Machine-learning estimates, not calculations

* monoclinic HfO2, Ba atom occupying a Hf site next to interstitial Be: estimated HSE06 (remark: shallow levels aren't counted) thermodynamic charge transition level (+2/0) from the valence band 1.07 eV